Values estimated by a neural network:

MnAuO2 (Pna21), (010) surface
functional: ML-r2SCAN
ionization energy: 5.6 eV